Machine-learning estimates, not calculations

At the estimated r2SCAN+rVV10 level, the interface between Ba (110) and B-ended ScB₂ (11−21) (aluminium diboride type) (remark: this method has passed no lab check, and failed one on pairs that react) shows an interfacial work of separation of 2.31 J/m^2. At the estimated r2SCAN+rVV10 level, a Ti₂AlC (0001)/Si (111) stack (remark: this method failed a lab check: work of separation) shows an interfacial work of separation of 4.04 J/m^2. At the estimated r2SCAN+rVV10 level, a Ti₂GaN (0001)/SrZn₂P₂ (0001) stack (remark: this method failed a lab check: work of separation) shows an interfacial work of separation of 2.78 J/m^2. According to estimated r2SCAN+rVV10, P-3m1 Co2AlSi2(01-11) on F-43m CuI(100) (remark: this method failed a lab check: work of separation) has an interfacial work of separation of 0.78 J/m^2. At the estimated r2SCAN+rVV10 level, a Cr (111)/cubic C (111) stack (remark: this method failed a lab check: work of separation) shows an interfacial work of separation of 4.99 J/m^2. At the estimated r2SCAN+rVV10 level, the interface between TiAl (101) and YTaO₄ (010) (M′-fergusonite type) (remark: this method failed a lab check: a work of adhesion's change between two substrates) shows an interfacial work of separation of 1.43 J/m^2. At the estimated r2SCAN+rVV10 level, a LuMg (100)/Ti₂C (100) stack shows an interfacial work of separation of 2.34 J/m^2. At the estimated r2SCAN+rVV10 level, a Tm (0001)/LiTl (111) stack shows an interfacial work of separation of 1.96 J/m^2. According to estimated r2SCAN+rVV10, a TaC (100)/NaCl (110) stack (remark: this method failed a lab check: work of separation) has an interfacial work of separation of 0.48 J/m^2. At the estimated r2SCAN+rVV10 level, a PtGeSe (010)/monoclinic Ga₂O₃ (100) stack shows an interfacial work of separation of 0.4 J/m^2. At the estimated r2SCAN+rVV10 level, a TiN (100)/YPd₃ (111) stack shows an interfacial work of separation of 1.96 J/m^2. According to estimated r2SCAN+rVV10, a VB₂ (10-11)/Zr₅Te₄ (110) stack has an interfacial work of separation of 1.57 J/m^2. According to estimated r2SCAN+rVV10, a SrTl (110)/CuInS₂ (110) stack (remark: this method failed a lab check: work of separation) has an interfacial work of separation of 1.58 J/m^2. At the estimated r2SCAN+rVV10 level, an Ag₃AsS₄ (010)/GaP (111)A stack shows an interfacial work of separation of 0.93 J/m^2. According to estimated r2SCAN+rVV10, a MgS (100)/Ca₂AsI (0001) stack has an interfacial work of separation of 0.19 J/m^2. At the estimated r2SCAN+rVV10 level, an AlTi₄N₃ (0001)/Pt₆Si₅ (001) stack shows an interfacial work of separation of 4.76 J/m^2.